Surrogate-model predictions

Crystal  Space group  System  Functional  Result
Si$_{2}$N$_{2}$O  Cmc2$_{1}$  vacancy–lithium defect pair (VN–LiSi)  surrogate DFT-HSE06  pairing energy for neutral defects (> 0 is attractive) 5.33 eV
polar orthorhombic HfO$_{2}$  Pca2$_{1}$  strontium–lutetium defect pair (SrHf–LuHf)  ML-estimated DFT-HSE06  pairing energy for Lu$_{\mathrm{Hf}}^{0}$ + Sr$_{\mathrm{Hf}}^{+}$ → (Lu$_{\mathrm{Hf}}$-Sr$_{\mathrm{Hf}}$)$^{+}$ (> 0 is attractive) 0.41 eV
4H-SiC  P63mc  As on Si's site next to Mg on C's site  ML-predicted DFT-HSE06  pairing energy for neutral defects (> 0 is attractive) 3.21 eV
β-Si$_{3}$N$_{4}$  P6$_{3}$/m  zirconium–carbon defect pair (ZrSi–CSi)  ML-predicted DFT-HSE06  pairing energy for neutral defects (> 0 is attractive) 0.73 eV